crystal & symmetry & theory & result \\
\hline
Mn2Ni5Ge & Pbam & ML-r2SCAN & plasma energy 3.8 eV \\
tetragonal LaCo₄Ga₈ & I4/mmm & ML-r²SCAN, from the Fermi surface & directionally averaged Drude plasma energy 3.1 eV \\
orthorhombic Tm₆Mn₉Ga₁₂Co₄Ni₂ & Pmma & ML-r2SCAN & plasma energy 1.9 eV \\
orthorhombic LaCe₂H₆ & Immm & ML-r2SCAN & plasma energy 1.9 eV \\
tetragonal Zr₂Cu₂Sn₂AsBi & P4mm & ML-r2SCAN & plasma energy 3.3 eV \\
tetragonal U₂Cu₃RhGe₄ & P-4m2 & ML-r2SCAN & plasma energy 2.6 eV \\
Ca2MoNi3P4 & P-4m2 & ML-r2SCAN & plasma energy 3.0 eV \\
tetragonal ScNi₄Ge & I-4 & ML-r2SCAN & plasma energy 2.7 eV \\